Approximate values from a learned model for possibly hypothetical materials (not calculations)

With ML-r2SCAN, we obtain for C₁₀Li₅BrO₃ [P1̄] a r2SCAN band gap without spin-orbit coupling of 1.6 eV.
Calculations on ZnThS3 [Cmcm] with ML-r2SCAN yield a r2SCAN band gap without spin-orbit coupling of 1.6 eV.
Calculations on ZnP2O2F8 [Amm2] with ML-r2SCAN yield a r2SCAN band gap without spin-orbit coupling of 6.2 eV.
With ML-r2SCAN, we obtain for Zr₃Zn₃Sb₄ [I4̄3d] a r2SCAN band gap without spin-orbit coupling of 0.4 eV.
With ML-r2SCAN, we obtain for KCdAsO₄ [Pnma] a r2SCAN band gap without spin-orbit coupling of 3.1 eV.
Calculations on In₉PbBr₁₃ [Pa3̄] with ML-r2SCAN yield a r2SCAN band gap without spin-orbit coupling of 2.2 eV.
With ML-r2SCAN, we obtain for Y₆SeO₁₂ [R3̄] a r2SCAN band gap without spin-orbit coupling of 2.6 eV.
Calculations on NiGeSe2S [C2/m] with ML-r2SCAN yield a r2SCAN band gap without spin-orbit coupling of 0.7 eV.